Calculated results with some random noise added

{"formula": "HfO2", "sg": "Pca21", "case": "one F atom in place of a host O atom with the C-on-O substitution as its nearest neighbour", "xc": "approximate HSE06", "fixed-charge binding energy (q = +2) [eV]": -0.02}
{"formula": "4H-SiC", "case": "interstitial vanadium diffusion, q = 0, unpaired electrons: 1", "xc": "approximate HSE06", "remark": "The lowest form's or the saddle's largest moves, in the smaller cell and then in HSE06, add up to over 0.8 Å, so HSE06's value is less sure", "2D migration barrier in the (0 0 1) plane [eV]": 2.87}
{"formula": "Al2O3", "sg": "R-3c", "case": "migration of interstitial Ga, corundum, charge +1", "xc": "approximate r2SCAN", "migration barrier (in all three dimensions) [eV]": 1.64}